# A fitted model's guesses for known or invented materials (not simulated directly)

We ran ML-DFT (r2SCAN) on CuCaP2 (Cmcm) and found that its intraband plasma frequency is 5.6 eV.
We ran ML-DFT (r2SCAN) on Y8Co3Si7Mo3C3 (Cm) and found that its intraband plasma frequency is 1.5 eV.
When Nd11Te15 (C2/m) is calculated with ML-r2SCAN, from the Fermi surface, the direction-averaged plasma frequency is 1.8 eV.
We ran ML-DFT (r2SCAN) on Hf7V2GaIr5 (P4/nmm) and found that its intraband plasma frequency is 2.9 eV.